Rough figures, taken from calculations and perturbed at random.

Entry for Ga replacing Si in atomic plane 1 of the interface between amorphous Ti0.50Si0.50 and Si (site 5, coordinated to 2 Ti and 3 Si, wide sample 9): approximate r2SCAN (VASP, unrelaxed) shift of the electron barrier = 0.09 eV.
What does approximate HSE06 give for the transition level below conduction band (+1/0) of Sc on Hf's site next to Y on Hf's site in monoclinic HfO2 (P21/c) (remark: the host may rearrange around Sc_Hf–Y_Hf(+1))? about 5.5 eV.
If you need the activation energy of diffusion for diffusion of the W(Nb)-Va(Nb) complex in bcc Nb, approximate r2SCAN gives 3.91 eV.
Note that the approximate r2SCAN+rVV10 with HSE06 band edges electron barrier for single-layer PbI2 contacted by TiC(100) (remark: this method failed a lab check: a barrier's change between two contacts, against spectra) is about 0.08 eV.
The short answer is that the approximate r2SCAN migration barrier (within the (1 0 0) plane) for interstitial Li (Li(i)) diffusion in monoclinic HfO2 (q=+1) is 1.2 eV.
For the F(O)-Al(Zn) associate in zincite (ZnO), the binding energy (positive if they attract) (Al_Zn(+1) + F_O(+1) → Al_Zn–F_O(+2)) expected from approximate PBE0 is -0.71 eV.
Result for P for Ge in the film (site 3, with 5 Ti and 2 Ge as neighbours) at a contact of amorphous Ti0.50Ge0.50 on Ge, sample 1, approximate r2SCAN (VASP, unrelaxed) level, shift of the electron barrier: -0.1 eV.
For the valence offset (film less substrate) for a film of ferroelectric orthorhombic HfO2(210) on Zn2PN3(100), the approximate r2SCAN+rVV10 with HSE06 band edges value is -1.8 eV.
Using approximate PBE0, we find that the transition level above valence band (+1/0) for the Va(O)-Ta(Hf) associate in ordered Hf0.5Zr0.5O2 (Pc, alloy with ordered site occupancy) is about 5.32 eV.
The approximate HSE06 value of the partition energy (inside Ge less inside Si) for Zn in place of Ge or Si at the interface of Ge on Si(001) (1.69×10¹⁴ per cm²) is about -1.04 eV.
Checked the approximate r2SCAN+rVV10 with HSE06 band edges electron barrier from the lower sheet into the upper for the 2D heterostructure BiClTe/phosphorene and got about -0.5 eV.
The approximate r2SCAN prediction for the segregation energy at the deepest site of Mn in W at 400 K is about -0.60 eV.
The predicted migration barrier (within the (0 0 1) plane) for interstitial S (S(i)) diffusion in hexagonal La2O3 (q=-2) (remark: In r2SCAN a form with the displaced host atom further from the guest, or the host further rearranged, lies up to 1.2 eV below the lowest compact form; The lowest form's or the saddle's largest moves, in the smaller cell and then in HSE06, add up to over 0.8 Å, so HSE06's value is less sure), using approximate r2SCAN, is 0.87 eV.
